Predictions of a model fitted to DFT for materials that may not exist (not calculations)

NaYSe₂ (sodium yttrium selenide) (R3̄m) was studied in ML-r2SCAN+rVV10, where its m_e* equals 0.5 m_0.

K₅Rb₅Dy₂O₈ (potassium rubidium dysprosium oxide) (P6₃) was studied in ML-r2SCAN meta-GGA, where its m_e* equals 0.5 m_0.

Within ML-r2SCAN meta-GGA, FrPuAgH5 (P-1) is found to have a m_e* of 5 m_0.

MgZn₃S₄ (magnesium zinc sulfide) (P4̄m2) was studied in ML-r2SCAN meta-GGA, where its m_e* equals 0.23 m_0.

Within ML-r2SCAN meta-GGA, double perovskite Sr₂DyNbO₆ is found to have a m_e* of 0.9 m_0.

Within ML-r2SCAN+rVV10, Tl3Mg2USe6 (C2/m) is found to have a m_e* of 5 m_0.

SrRh₂Se₄ (strontium rhodium selenide) (Pmmn) was studied in ML-r2SCAN+rVV10, without spin-orbit coupling, over all directions, where its m_e* equals 0.6 m_0.

KRb₃SrCl₆ (potassium rubidium strontium chloride) (P321) was studied in ML-r2SCAN+rVV10, where its m_e* equals 0.5 m_0.

Within ML-r2SCAN meta-GGA, Ag2MnGeSe4 (I-42m) is found to have a m_e* of 0.13 m_0.

C7H4InBrO3 (R3m) was studied in ML-r2SCAN+rVV10, where its m_e* equals 4 m_0.

Ca₂NiTiO₅ (calcium nickel titanium oxide) (P2₁/m) was studied in ML-r2SCAN meta-GGA, where its m_e* equals 2.0 m_0.

C12H7BrP2O3S (P-1) was studied in ML-r2SCAN+rVV10, where its m_e* equals 6 m_0.